# Approximate values from a learned model for materials that may not exist

With ML-r2SCAN, we obtain for the (101) surface of Mn2GaSb (P4/nmm, #129) an E_vac − EF of 4.38 eV. With ML-r2SCAN, we obtain for the (116) surface of Ti2ScPt7B3 (I-4m2, #119) an E_vac − EF of 4.71 eV. With ML-r2SCAN+rVV10, we obtain for the (211) surface of Ba9In4H (I4/m, #87) an E_vac − EF of 2.54 eV. Calculations on the (331) surface of Co2TiO (Fm-3m) with ML-r2SCAN yield an E_vac − EF of 3.98 eV.